# Machine-learning estimates for materials that may not exist (not calculations)

According to ML-r2SCAN+U and HSE06, RbCuCl3·2H2O in P-1 has a high-frequency dielectric constant of 2.69.
At the ML-r²SCAN level, KCuPtS3 in C2/m shows an ε∞ (r2SCAN) of 8.5.